{"compound": "CaNi2O3", "space_group": "Pmmn, #59", "method": "ML-DD-r²SCANH with spin-orbit coupling", "predicted VBM–CBM gap [eV]": 4.37}
{"compound": "Ge23WN32", "space_group": "R-3m", "method": "ML-evGW0", "predicted VBM–CBM gap [eV]": 1.62}
{"compound": "La2Sn2O7", "space_group": "P-1", "method": "an ML model of an optimally tuned hybrid with spin-orbit coupling", "predicted VBM–CBM gap [eV]": 4.69}
{"compound": "O4SnSr2", "space_group": "I4/mmm, #139", "method": "ML-QSGW", "predicted VBM–CBM gap [eV]": 6.41}
{"compound": "FMnO4Sb", "space_group": "C2/m, #12", "method": "ML-HSE", "predicted VBM–CBM gap [eV]": 2.24}
{"compound": "C40H16Br2Cl8O2", "space_group": "C2", "method": "ML-HSE", "predicted VBM–CBM gap [eV]": 1.52}
{"compound": "Ba2F11H4NRbTa", "space_group": "P23, #195", "method": "ML-HSE", "predicted VBM–CBM gap [eV]": 7.37}
{"compound": "Ac2Ag10Li5Se12Y", "space_group": "P-1, #2", "method": "ML-HSE", "predicted VBM–CBM gap [eV]": 1.84}
{"compound": "BMg2PTe2", "space_group": "P21/m, #11", "method": "ML-HSE", "predicted VBM–CBM gap [eV]": 1.62}
{"compound": "AgLiS2Sn", "space_group": "C2/m, #12", "method": "ML-HSE", "predicted VBM–CBM gap [eV]": 1.63}
{"compound": "FrH3PO3Cl", "space_group": "P21/c", "method": "ML-HSE", "predicted VBM–CBM gap [eV]": 6.93}
{"compound": "Al2BiO5", "space_group": "P21, #4", "method": "ML-HSE", "predicted VBM–CBM gap [eV]": 1.69}
{"compound": "Dy2LuYO6", "space_group": "P21/c", "method": "ML-DD-RSH-CAM", "remark": "4f levels left out", "predicted VBM–CBM gap [eV]": 7.48}
{"compound": "AsGaPb2", "space_group": "R3m, #160", "method": "ML-HSE", "predicted VBM–CBM gap [eV]": 0.00}
{"compound": "P2Sb2TiZr3", "space_group": "P3m1, #156", "method": "ML-HSE", "predicted VBM–CBM gap [eV]": 0.00}
{"compound": "C19H15OP", "space_group": "P-1", "method": "ML-HSE", "predicted VBM–CBM gap [eV]": 3.91}
{"compound": "H2I3Rb3", "space_group": "C2/m, #12", "method": "ML-HSE", "predicted VBM–CBM gap [eV]": 5.17}
{"compound": "Co6Te15Y4", "space_group": "R-3c, #167", "method": "ML-HSE", "predicted VBM–CBM gap [eV]": 0.06}
{"compound": "MnFeF5", "space_group": "C2/c", "method": "ML-HSE", "predicted VBM–CBM gap [eV]": 2.82}
{"compound": "Ag2Rh2S6U", "space_group": "C2/m, #12", "method": "ML-HSE", "predicted VBM–CBM gap [eV]": 1.57}
{"compound": "H2Hf4O22PTa4Tl", "space_group": "P21/c, #14", "method": "ML-HSE", "predicted VBM–CBM gap [eV]": 4.56}
{"compound": "C28H37N3O9", "space_group": "P1, #1", "method": "ML-GW (G0W0@r²SCAN)", "predicted VBM–CBM gap [eV]": 5.58}
{"compound": "As3Bi2S10", "space_group": "C2/c, #15", "method": "an ML model of an optimally tuned hybrid with spin-orbit coupling", "predicted VBM–CBM gap [eV]": 2.21}
{"compound": "Ag3GaGe3In2O12", "space_group": "I-4, #82", "method": "ML-HSE", "predicted VBM–CBM gap [eV]": 1.88}